Estimated by a model fitted to DFT

Ni3S2 (01-12)/Zr3Te (110) / estimated r2SCAN+rVV10 / work of separation: 4.42 J/m²
NiSi2 (110)/Ba3SiO5 (112) / estimated r2SCAN+rVV10 (remark: this method failed a lab check: work of separation) / work of separation: 0.46 J/m²
SrMg2As2 (0001)/KLaO2 (10-14) / estimated r2SCAN+rVV10 / work of separation: 0.91 J/m²
Pt (001)/KTaO3 (110) (cubic perovskite structure) interface / estimated r2SCAN+rVV10 (remark: this method failed a lab check: a work of adhesion's change between two substrates) / work of separation: 1.07 J/m²